Note: every value here is a machine-learned estimate of the named method's result; none was calculated or measured. Some random noise has been added.

For P on the O sublattice with a single Li atom replacing In as its nearest neighbour in InGaZnO4 (remark: all defects neutral), the defect-pair binding energy at the ML-predicted HSE06 level of theory is 3.0 eV.
Modelling Al2O3(0001) (corundum structure) coated with Na(110), with H impurities at 1.0e15 cm⁻² at the boundary (remark: not checked against measurements) with ML-predicted r2SCAN, one finds that the impurity-modified work of separation is about 1.8 J/m2.
Q: What is the ML-predicted r2SCAN interface segregation energy (lowest-energy interface site minus semiconductor bulk site) for Au at an interstitial site at the Si(110) face beneath a layer of Ni3Ge (Cu3Au type) (remark: an idealized interface)? A: -2.7 eV.
The ML-predicted r2SCAN+rVV10 functional places the work of separation (relaxed separated slabs minus the joined interface, per unit area, with the impurity on its preferred side) for a film of NiAl(110) on anti-CdI2-type Ta2C(01-12) with 0.58 ML of N at the interface (remark: this method has passed no lab check, and failed one on pairs that react) at 2.9 J/m².
ML-predicted r2SCAN best-site segregation energy (interface minus semiconductor interior) for the B interstitial at the junction of YGe and Si(111) (remark: an idealized interface): -3.4 eV.
The predicted binding energy (energy released when two neutral defects form a neutral pair) for the Mn interstitial directly beside substitutional Na on the Si site in silicon, using ML-predicted HSE06, is 2.50 eV.
If you need the impurity-modified work of separation for Pt(001) on MgO(110) (rock salt structure) with 6.0 C atoms per square nanometre trapped beneath the film (remark: this method failed a lab check: a work of adhesion's change between two substrates), ML-predicted r2SCAN+rVV10 gives 2.06 J/m2.
